Formula	Functional	Remark	Interface separation energy [J m-2]
P2<sub>1</sub>/m Nb<sub>2</sub>Se<sub>3</sub>(10-1) grown on R-3m Ge<sub>4</sub>As<sub>2</sub>Te<sub>7</sub>(0001)	ML-r2SCAN+rVV10	this method failed a lab check	0.33
Fm-3m NaBr(110) grown on Pnma LaYO<sub>3</sub>(100)	ML-r2SCAN+rVV10	this method failed a lab check	0.87
P-43m Cu<sub>3</sub>NbSe<sub>4</sub>(110) grown on P4<sub>2</sub>/nmc HfO<sub>2</sub>(101)	ML-r2SCAN+rVV10	this method failed a lab check	0.69
F-43m ZnS(110) grown on Fm-3m NaF(100)	ML-r2SCAN+rVV10	this method failed a lab check	0.29
P4<sub>2</sub>/mnm RuO<sub>2</sub>(100) grown on Fd-3m Ge(100), coincidence cell 2	ML-r2SCAN+rVV10	this method failed a lab check	1.93
Im-3m Nb(100) grown on C2/m Pt<sub>3</sub>Si(11-1), coincidence cell 3	ML-r2SCAN+rVV10	this method failed a lab check	4.69
P4/nmm CaHI(001) grown on Fd-3m Ge(110), coincidence cell 2	ML-r2SCAN+rVV10	this method failed a lab check	0.20
Im-3m Na(110) on P63/mmc Hf3Al3C5(0001)	ML-r2SCAN+rVV10	this method failed a lab check	1.10